Estimates, from a fitted model

For each compound: ML-estimated band-gap energy [electron volts]; ML-estimated highest phonon frequency [cm-1]; ML-estimated melting temperature [K]; ML-estimated formation enthalpy [eV/atom]; ML-estimated static relative permittivity
Tb₁₀S₁₄O = 2.58 379 1884 -2.47 18.3
Rb₉Ga₃H₂Cl₂₀ = 5.49 802 609 -1.83 5.7
Sc₄InAgS₈ = 1.90 388 1656 -1.69 14.4
monoclinic K₂Ge₄PtN₄O₄ (P2₁/c, monoclinic) = 2.79 955 1369 -1.02 8.3
Li₂BH₄ClO₄ = 6.86 3683 723 -1.77 5.2
orthorhombic Sr₂Pr₀.₉₇Sm₀.₀₃AlSe₅ (Cmc2₁, orthorhombic) = 2.55 355 1500 -1.93 14.7
Cu₂GeSe₂.₂S₀.₈ = 1.12 354 980 -0.31 14.2
Cs₄SnPb₃I₁₀.₈Br₁.₂ = 1.52 128 789 -1.09 24.4